Machine-learning estimates, not calculations

ML-predicted HSE06 run on HfO₂ [Pca2₁], Oᵢ–Al(Hf) center finished: binding energy (positive if they attract) (Al_Hf(0) + O_i(0) → Al_Hf–O_i(0)) = 1.07 eV
estimated HSE06 run on bixbyite In₂O₃, Ge(In)–B(In) center finished: binding energy (positive if they attract) (between neutral defects) = 0.17 eV